Estimates for ideal, clean interfaces

According to surrogate r2SCAN+rVV10, Ti3Se4(10-10) [P63/m] on top of titanium monosilicide (001) [Pnma] has a W_sep of 1.69 J/m².
According to surrogate r2SCAN+rVV10, Im-3m W(110) on Pmc21 ScAlN2(110) [wurtzite (10-10)] (remark: this method failed a lab check: work of separation) has a W_sep of 2.59 J/m².
At the surrogate r2SCAN+rVV10 level, nickel monoboride (111) [Cmcm] on top of LuMg(110) [Pm-3m] shows a W_sep of 3.45 J/m².
According to surrogate r2SCAN+rVV10, LaPb3(100) [Pm-3m] on top of sodium telluride (110) [Fm-3m] (remark: this method failed a lab check: work of separation) has a W_sep of 0.71 J/m².
According to surrogate r2SCAN+rVV10, I-42d ZnGeP2(100) on I4/mmm Sr2ZnN2(001) has a W_sep of 1.35 J/m².
According to surrogate r2SCAN+rVV10, palladium monosilicide (101) [Pnma] on top of titanium monosilicide (001) [Pnma] has a W_sep of 2.47 J/m².
According to surrogate r2SCAN+rVV10, I41/amd ZrSiO4(110) on I-42d CuAlTe2(001) has a W_sep of 0.24 J/m².
According to surrogate r2SCAN+rVV10, indium(110) [I4/mmm] on top of Zr5Te4(110) [I4/m] has a W_sep of 0.97 J/m².
According to surrogate r2SCAN+rVV10, TbZn(100) [Pm-3m] on top of aluminum fluoride (01-12) [R-3c] (remark: this method failed a lab check: work of separation) has a W_sep of 1.56 J/m².
According to surrogate r2SCAN+rVV10, Cr5B3(001) [I4/mcm] on top of sodium lutetium sulfide (10-14) [R-3m] (remark: this method failed a lab check: work of separation) has a W_sep of 2.11 J/m².
At the surrogate r2SCAN+rVV10 level, indium monoselenide (0001) [P63/mmc] on top of Zr2N2S(0001) [P63/mmc] shows a W_sep of 0.29 J/m².
According to surrogate r2SCAN+rVV10, Nb3B2(100) [P4/mbm] on top of bismuth oxyiodide (001) [P4/nmm] (remark: this method failed a lab check: work of separation) has a W_sep of 1.01 J/m².
At the surrogate r2SCAN+rVV10 level, lanthanum antimonide (100) [Fm-3m] on top of germanium dioxide (10-11) [P3121] (remark: this method failed a lab check: work of separation) shows a W_sep of 1.68 J/m².
According to surrogate r2SCAN+rVV10, a film of platinum(001) on yttrium orthoaluminate (010) (remark: this method failed a lab check: a work of adhesion's change between two substrates) has a W_sep of 2.41 J/m².
At the surrogate r2SCAN+rVV10 level, hafnium digermanide (010) [Cmcm] on top of potassium triselenide (110) [Cmc21] (remark: this method failed a lab check: work of separation) shows a W_sep of 0.75 J/m².
According to surrogate r2SCAN+rVV10, palladium monogermanide (011) [Pnma] on top of lanthanum oxide (01-11) [P-3m1] (remark: this method failed a lab check: work of separation) has a W_sep of 1.04 J/m².
At the surrogate r2SCAN+rVV10 level, beryllium(10-11) [P63/mmc] on top of chromium(110) [Im-3m] shows a W_sep of 4.08 J/m².
According to surrogate r2SCAN+rVV10, Ti3AlN(100) [Pm-3m] on top of MgAg(100) [Pm-3m] has a W_sep of 2.24 J/m².
At the surrogate r2SCAN+rVV10 level, AlTi4N3(0001) [P63/mmc] on top of praseodymium oxytelluride (101) [I4/mmm] (remark: this method failed a lab check: work of separation) shows a W_sep of 1.61 J/m².
At the surrogate r2SCAN+rVV10 level, zirconium disilicide (010) [Cmcm] on top of scandium diboride (0001) [P6/mmm] shows a W_sep of 4.55 J/m².
According to surrogate r2SCAN+rVV10, CoAl(110) on Sc2O3(110) (bixbyite structure) (remark: this method failed a lab check: a work of adhesion's change between two substrates) has a W_sep of 1.16 J/m².
According to surrogate r2SCAN+rVV10, Hf5Si3(0001) [P63/mcm] on top of Ti2GaN(0001) [P63/mmc] has a W_sep of 4.44 J/m².
According to surrogate r2SCAN+rVV10, potassium peroxide (110) [Cmce] on top of cadmium telluride (100) [F-43m] has a W_sep of 0.62 J/m².
According to surrogate r2SCAN+rVV10, P63/mmc AuSn(10-10) on P21/c Ca3WO6(001) (remark: this method failed a lab check: work of separation) has a W_sep of 0.94 J/m².
According to surrogate r2SCAN+rVV10, P21/m Nb2Se3(10-1) on Fm-3m HfB12(100) has a W_sep of 1.03 J/m².
According to surrogate r2SCAN+rVV10, HfRu(100) [Pm-3m] on top of cobalt monogermanide (110) [C2/m] has a W_sep of 4.31 J/m².
At the surrogate r2SCAN+rVV10 level, a film of cerium(111) on niobium nitride (110) (remark: this method has passed no lab check, and failed one on pairs that react) shows a W_sep of 3.59 J/m².
At the surrogate r2SCAN+rVV10 level, hafnium tritelluride (001) [P21/m] on top of Ti6Ge5(011) [Ibam] shows a W_sep of 1.94 J/m².
According to surrogate r2SCAN+rVV10, P63mc ZnO(11-20) on P63mc AlN(11-20) has a W_sep of 4.48 J/m².
According to surrogate r2SCAN+rVV10, bismuth ruthenate (111) [Fd-3m] on top of SrCuAs(0001) [P63/mmc] (remark: this method failed a lab check: work of separation) has a W_sep of 1.75 J/m².
According to surrogate r2SCAN+rVV10, P63/mmc Zr3Al3C5(0001) on P42/mnm TiO2(110) (remark: this method failed a lab check: work of separation) has a W_sep of 2.1 J/m².
At the surrogate r2SCAN+rVV10 level, NbRh3(100) [Pm-3m] on top of CuAl(001) [C2/m] shows a W_sep of 4.32 J/m².